Machine-learning estimates, not calculations

Crystal; Space group; Case; Functional; Remark; Result
monoclinic HfO2; P21/c; Nb on Hf's site next to interstitial Mn; surrogate HSE06; shallow levels aren't counted; ε(1+/0) − E_v 3.64 eV
monoclinic zirconium(IV) oxide; -; Mg dopant on a Zr site paired with a Lu dopant on a Zr site; surrogate HSE06; shallow levels aren't counted; ε(1−/3−) − E_v 1.69 eV
hexagonal lanthanum sesquioxide; -; Re dopant on a La site paired with a C dopant on a La site; estimated HSE06; shallow levels aren't counted; ε(2+/1+) − E_v 3.58 eV
alpha-aluminum(III) oxide; R-3c, #167; Mg dopant on an Al site paired with a Mg dopant on an Al site; ML-predicted HSE06; shallow levels aren't counted; ε(1+/0) − E_v 0.33 eV
wurtzite gallium mononitride; -; vacant Ga site paired with a vacant Ga site; surrogate HSE06; shallow levels aren't counted; ε(1−/2−) − E_v 1.7 eV
zinc-blende gallium monoarsenide; F-43m, #216; vacant Ga site paired with a Ni dopant on a Ga site; ML-HSE06; shallow levels aren't counted; ε(3−/4−) − E_v 1.17 eV
monoclinic ordered Hf0.5Zr0.5O2; Pc, #7; Co interstitial defect paired with a Ta dopant on a Hf site, ordered arrangement of the alloy atoms; ML-estimated HSE06; shallow levels aren't counted; ε(1−/2−) − E_v 5.03 eV
diamond cubic elemental silicon; -; F interstitial defect paired with substitutional Pd; ML-HSE06; shallow levels aren't counted; acceptor ionization energy (0/1−) 0.87 eV